Surrogate-model predictions for real and hypothetical materials (not simulated directly).

an ML model of a dielectric-dependent hybrid with spin–orbit coupling run on PbHfxTi1−xO3 (x = 0.25)/YLuO3 on SrSnO3(001) (remark: this method failed a lab check) finished: ΔE_v (PbHf0.25Ti0.75O3 relative to YLuO3) = 0.5 eV